{"formula": "In(101)–OsO2(110) (rutile structure) interface", "xc": "ML-r2SCAN+rVV10", "remark": "this method failed a lab check", "ideal work of separation [J m-2]": 1.97}
{"formula": "Ba(110)–Mo2C(110) (ζ-Fe2N structure) interface", "xc": "ML-r2SCAN+rVV10", "remark": "this method failed a lab check", "ideal work of separation [J m-2]": 2.17}
{"formula": "Bi(0001)–Ca-terminated CaTiO3(010) (orthorhombic perovskite structure) interface", "xc": "ML-r2SCAN+rVV10", "remark": "this method failed a lab check", "ideal work of separation [J m-2]": 0.37}
{"formula": "Co(0001)–SnO(001) (litharge structure) interface", "xc": "ML-r2SCAN+rVV10", "remark": "this method failed a lab check", "ideal work of separation [J m-2]": 1.53}
{"formula": "Pb(111) on KTaO3(110) (cubic perovskite structure)", "xc": "ML-r2SCAN+rVV10", "remark": "this method failed a lab check", "ideal work of separation [J m-2]": 0.39}
{"formula": "Au(001)–Ti-terminated Ti2AlC(0001) (211 MAX structure) interface", "xc": "ML-r2SCAN+rVV10", "remark": "this method failed a lab check", "ideal work of separation [J m-2]": 4.57}
{"formula": "Co(0001) on Si-ended CoSi(111) (FeSi structure)", "xc": "ML-r2SCAN+rVV10", "remark": "this method failed a lab check", "ideal work of separation [J m-2]": 3.82}
{"formula": "Ni(001)–ZrC(001) (rock salt structure) interface", "xc": "ML-r2SCAN+rVV10", "remark": "this method failed a lab check", "ideal work of separation [J m-2]": 3.31}
{"formula": "Ba(110)–TiO2(100) (rutile structure) interface", "xc": "ML-r2SCAN+rVV10", "remark": "this method failed a lab check", "ideal work of separation [J m-2]": 1.59}
{"formula": "CuZn(110)–MgF2(110) (rutile structure) interface", "xc": "ML-r2SCAN+rVV10", "remark": "this method failed a lab check", "ideal work of separation [J m-2]": 0.48}
{"formula": "Pt(001)–NaCl(110) (rock salt structure) interface", "xc": "ML-r2SCAN+rVV10", "remark": "this method failed a lab check", "ideal work of separation [J m-2]": 0.74}
{"formula": "Ag(111)–B-terminated ReB2(0001) (rhenium diboride structure) interface", "xc": "ML-r2SCAN+rVV10", "remark": "this method failed a lab check", "ideal work of separation [J m-2]": 1.65}
{"formula": "Al3Sc(111)–PbO(001) (litharge structure) interface", "xc": "ML-r2SCAN+rVV10", "remark": "this method failed a lab check", "ideal work of separation [J m-2]": 0.48}
{"formula": "Pd(001) on BeAl2O4(100) (olivine structure)", "xc": "ML-r2SCAN+rVV10", "remark": "this method failed a lab check", "ideal work of separation [J m-2]": 1.75}
{"formula": "W(110) on ThO2(111) (fluorite structure)", "xc": "ML-r2SCAN+rVV10", "remark": "this method failed a lab check", "ideal work of separation [J m-2]": 1.54}
{"formula": "Y(0001)–TaSi2(10−11) (C40 structure) interface", "xc": "ML-r2SCAN+rVV10", "remark": "this method failed a lab check", "ideal work of separation [J m-2]": 3.29}
{"formula": "Pt(111) on KCl(001) (rock salt structure)", "xc": "ML-r2SCAN+rVV10", "remark": "this method failed a lab check", "ideal work of separation [J m-2]": 0.50}
{"formula": "Ta(110)–W2C(111) (ζ-Fe2N structure) interface", "xc": "ML-r2SCAN+rVV10", "remark": "this method failed a lab check", "ideal work of separation [J m-2]": 4.61}
{"formula": "TiN(001)–V2C(110) (ζ-Fe2N structure) interface", "xc": "ML-r2SCAN+rVV10", "remark": "this method failed a lab check", "ideal work of separation [J m-2]": 3.21}
{"formula": "Al3Sc(111)–Sc2Si2O7(111) (thortveitite structure) interface", "xc": "ML-r2SCAN+rVV10", "remark": "this method failed a lab check", "ideal work of separation [J m-2]": 0.96}
{"formula": "Fe(110) on B-ended AlB2(0001) (aluminium diboride structure)", "xc": "ML-r2SCAN+rVV10", "remark": "this method failed a lab check", "ideal work of separation [J m-2]": 4.63}
{"formula": "Ag(001) on RuO2(101) (rutile structure)", "xc": "ML-r2SCAN+rVV10", "remark": "this method failed a lab check", "ideal work of separation [J m-2]": 1.37}
{"formula": "Tl(0001)–Hf-terminated SrHfO3(101) (orthorhombic perovskite structure) interface", "xc": "ML-r2SCAN+rVV10", "remark": "this method failed a lab check", "ideal work of separation [J m-2]": 0.66}
{"formula": "RuAl(110)–VB(101) (CrB structure) interface", "xc": "ML-r2SCAN+rVV10", "remark": "this method failed a lab check", "ideal work of separation [J m-2]": 4.45}
{"formula": "K(110)–Nb2C(0001) (anti-CdI2 structure) interface", "xc": "ML-r2SCAN+rVV10", "remark": "this method failed a lab check", "ideal work of separation [J m-2]": 1.13}
{"formula": "Zn(0001) on Mo2N(100) (anti-anatase structure)", "xc": "ML-r2SCAN+rVV10", "remark": "this method failed a lab check", "ideal work of separation [J m-2]": 2.21}
{"formula": "Li(110)–NaF(001) (rock salt structure) interface", "xc": "ML-r2SCAN+rVV10", "remark": "this method failed a lab check", "ideal work of separation [J m-2]": 0.31}
{"formula": "Ni(001) on B-ended Ta2B(001) (CuAl2 structure)", "xc": "ML-r2SCAN+rVV10", "remark": "this method failed a lab check", "ideal work of separation [J m-2]": 5.20}
{"formula": "Rh(001)–WO2(111) (tugarinovite structure) interface", "xc": "ML-r2SCAN+rVV10", "remark": "this method failed a lab check", "ideal work of separation [J m-2]": 2.59}
{"formula": "Pd(001)–Ta-terminated Ta2N(10−11) (ε-Fe2N structure) interface", "xc": "ML-r2SCAN+rVV10", "remark": "this method failed a lab check", "ideal work of separation [J m-2]": 5.42}
{"formula": "Hf(0001) on B-ended ZrB2(0001) (aluminium diboride structure)", "xc": "ML-r2SCAN+rVV10", "remark": "this method failed a lab check", "ideal work of separation [J m-2]": 6.49}
{"formula": "Ru(0001)–Nb2C(01−12) (anti-CdI2 structure) interface", "xc": "ML-r2SCAN+rVV10", "remark": "this method failed a lab check", "ideal work of separation [J m-2]": 4.25}